# ML estimates for materials that may not exist (not simulated directly)

Ba₃C₂Ge₆Mg₁₅Pb₇ [Immm], Mg–Ge antisite pair, charge: 0 / ML-r²SCAN / formation energy of a pair of neighbouring anti-site defects: 1.80 eV
CdSe [F4̄3m], Se vacancy (V(Se)) diffusion, ion charge: -2, path: the easiest / ML-r2SCAN+rVV10 on a learned potential's paths / activation barrier for hopping: 1.14 eV